{"compound": "K7Ta(MoO4)6", "space_group": "R-3", "method": "ML-r²SCAN", "optical reflectivity at photon energies below Eg": 0.070}